Na2TlNbS4 [Pmn21] / ML-r²SCAN / electron density-of-states effective mass 3.1 mₑ
CdSnSbAs [Cc] / ML-r²SCAN+rVV10 / electron density-of-states effective mass 0.048 mₑ
Ta(O2)F5 [Imm2] / ML-r²SCAN+rVV10 / electron density-of-states effective mass 14.0 mₑ
CdICl [R3] / ML-r²SCAN+rVV10 / electron density-of-states effective mass 0.47 mₑ